crystal & symmetry & functional & ΔE$_{f}$ [eV/atom] \\
\hline
monoclinic Cs$_{2}$Li$_{2}$P$_{4}$Ti & C2/m, No. 12 & ML-r2SCAN+rVV10 & -0.79 \\
monoclinic GeNa$_{2}$Se$_{4}$Zr & Pm, No. 6 & ML-r2SCAN+rVV10 & -1.20 \\
orthorhombic Ag$_{2}$Ca$_{7}$CuNi$_{8}$Rh & Cmmm, No. 65 & ML-r²SCAN & -0.15 \\
monoclinic Cd$_{4}$S$_{6}$Sn & Cc, No. 9 & ML-r²SCAN & -0.69 \\
cubic OsSe$_{2}$ (osmium diselenide) & Pa$\bar{3}$, No. 205 & ML-r²SCAN & -0.29 \\
GaOF & P41212 & ML-r2SCAN+U & -2.46 \\
orthorhombic C$_{3}$Mn$_{3}$V & Cmcm, No. 63 & ML-r²SCAN & -0.08 \\
trigonal MgPrRhZn$_{3}$ & P312, No. 149 & ML-r²SCAN & -0.43 \\
orthorhombic F$_{7}$LiSb$_{2}$ & Pnma, No. 62 & ML-r2SCAN+D4 & -2.65 \\
orthorhombic Ir$_{2}$Mg$_{3}$Pd$_{9}$Zn$_{6}$ & Imm2, No. 44 & ML-r²SCAN & -0.49 \\
GdCoO3 & Pnma & ML-r2SCAN+U & -2.54 \\
hexagonal Ba$_{2}$GdO$_{6}$Pa & P6$_{3}$/mmc, No. 194 & ML-r2SCAN+U & -3.60 \\
orthorhombic Ag$_{7}$AsK$_{6}$P$_{4}$Rb$_{2}$ & Pna2$_{1}$, No. 33 & ML-r2SCAN+rVV10 & -0.38 \\
tetragonal AlCo$_{4}$GeU$_{4}$ & P$\bar{4}$, No. 81 & ML-r²SCAN & -0.19 \\
hexagonal Sb$_{3}$Sn$_{6}$Sr$_{2}$Te & P6$_{3}$mc, No. 186 & ML-r2SCAN+rVV10 & -0.45 \\
monoclinic AuHfMgPd & P2/m, No. 10 & ML-r²SCAN & -0.64 \\